Machine-learning estimates, not calculations

surrogate HSE predicts that a carbon-for-silicon substitution next to a vanadium interstitial in α-quartz O2Si (space group P3221) (remark: shallow levels aren't counted) has a transition level above valence band (-1/-2) of 7.43 eV.
ML-HSE predicts that a chlorine-for-oxygen substitution next to a tin-for-aluminum substitution in α-Al2O3 (space group R-3c) (remark: shallow levels aren't counted) has a transition level above valence band (0/-2) of 7.75 eV.
ML-predicted HSE predicts that a silver-for-hafnium substitution next to a nickel interstitial in m-HfO2 (remark: shallow levels aren't counted) has a transition level above valence band (0/-1) of 1.96 eV.